- monoclinic AlMnO$_8$P$_2$ [No. 7]: ML-HSE06 hybrid DFT optical dielectric constant 2.73
- Ca2Sc2Ta2PtO12 [Pmmm]: ML-r2SCAN meta-GGA predicted energy gap 1.67 eV
- monoclinic CaN$_{10}$Si$_7$ [No. 7], Li dopant on a Ca site (Li$_{\mathrm{Ca}}$): ML-DD-RSH-CAM (remark: further charges may be stable) E(-/0) - E$_{VBM}$ 1.59 eV
- tetragonal AsN$_5$Y$_3$ [No. 140]: ML-HSE06 hybrid DFT predicted energy gap 0.00 eV